Estimated by a model fitted to DFT

- Ti$_5$Si$_3$(10-10) (P6$_3$/mcm) on RuAl(110) (Pm-3m): estimated r2SCAN+rVV10 work of separation 5 J/m²
- Pt(111)/TiSi(110) interface: estimated r2SCAN+rVV10 (remark: this method has passed no lab check, and failed one on pairs that react) work of separation 4.3 J/m²
- Y(0001)/PtSi(210) interface: estimated r2SCAN+rVV10 (remark: this method has passed no lab check, and failed one on pairs that react) work of separation 3.4 J/m²
- Fm-3m YB12(100) on Cm AlGa3N4(010) [wurtzite (11-20)]: estimated r2SCAN+rVV10 (remark: this method failed a lab check: work of separation) work of separation 3.4 J/m²
- TiC(100) (Fm-3m) on Ba$_2$ZnAs$_2$(010) (Ibam): estimated r2SCAN+rVV10 (remark: this method failed a lab check: work of separation) work of separation 0.7 J/m²
- ThIr$_5$(10-10) (P6/mmm) on Ti(0001) (P6$_3$/mmc): estimated r2SCAN+rVV10 work of separation 6.1 J/m²
- Bi$_2$Ir$_2$O$_7$(111) (Fd-3m) on PtSe$_2$(0001) (P-3m1): estimated r2SCAN+rVV10 work of separation 1.2 J/m²
- Mo$_2$B(211) (I4/mcm) on Pd$_5$B$_2$(100) (C2/c): estimated r2SCAN+rVV10 work of separation 3.6 J/m²
- NdZn(110) (Pm-3m) on SiC(110) (F-43m): estimated r2SCAN+rVV10 (remark: this method failed a lab check: work of separation) work of separation 2.9 J/m²
- Ho$_2$O$_2$Se(0001) (P-3m1) on BiO$_2$(111) (C2/c): estimated r2SCAN+rVV10 work of separation 1.8 J/m²
- TiAl$_3$(112) (I4/mmm) on Co(100) (Fm-3m): estimated r2SCAN+rVV10 work of separation 4 J/m²
- Ru$_4$Si$_3$(001) (Pnma) on VH$_2$(111) (Fm-3m): estimated r2SCAN+rVV10 work of separation 2.9 J/m²